Q: What does an ML model of the study of adsorption in HSE06 (starting from r²SCAN's structures) give for PtSn(1 0 0) in Pnma, #62?
A: The sulfur adsorption energy calculated with the HSE06 hybrid functional is -0.34 eV.

Q: What does ML-r²SCAN give for IrGa2(1 1 1) in Fm-3m, #225?
A: The E_ad of O using r²SCAN is 0.69 eV.

Q: What does ML-r²SCAN give for the (0001) surface of Ca3Ag3Sb2As in P-62m?
A: The ΔE_ads(OOH) at the r²SCAN level is 2.18 eV.

Q: What does an ML model of the study of adsorption in HSE06+D4 (starting from r²SCAN's structures) give for Ra3Li2O8(0001) in R-3m, #166?
A: The E_ads of H2O (HSE06+D4) is -0.85 eV.

Task: estimate the ML-r²SCAN result for SrLa2NiTe5(0 1 0) in P1, #1.
Answer: E_ad of S using r²SCAN -0.88 eV

Task: estimate the ML model of the study of adsorption in HSE06+D4 (starting from r²SCAN's structures) result for Ti6Pd7Al16(1 1 1) in Fm-3m, #225.
Answer: E_ads of OH (HSE06+D4) -2.53 eV

Task: estimate the ML-RPBE result for CoSb7(1 1 1) in Fm-3m, #225.
Answer: DFT (RPBE) adsorption energy for C* 3.99 eV

Q: What does an ML model of the study of adsorption in HSE06+D4 (starting from r²SCAN's structures) give for Hf3Zr2Ge3(10-10) in P6_3/mcm, #193?
A: The HSE06+D4 adsorption energy of hydrogen is -1.50 eV.

Q: What does ML-r²SCAN give for SrTh31(2 1 0) in Pm-3m, #221?
A: The E_ad of O using r²SCAN is -3.33 eV.

Q: What does ML-r²SCAN give for Pt29Be3Zn4(0 0 1) in Cm, #8?
A: The E_ad of Cl using r²SCAN is -0.77 eV.

Task: estimate the ML model of the study of adsorption in HSE06 (starting from r²SCAN's structures) result for the (111) surface of Ti15Cu8Sb4 in Im-3m.
Answer: energy of adsorption of CO from the Heyd–Scuseria–Ernzerhof (HSE06) functional -3.20 eV

Q: What does an ML model of the study of adsorption in HSE06 (starting from r²SCAN's structures) give for Mg8Ir7Bi(1 1 -2) in C2/m, #12?
A: The hydrogen adsorption energy calculated with the HSE06 hybrid functional is -1.11 eV.